{"formula": "Ca2LaRuC4 (calcium lanthanum ruthenium carbide)", "sg": "C2/m", "xc": "ML-r2SCAN", "phonon-limited resistivity at 300 K [μΩ cm]": 73}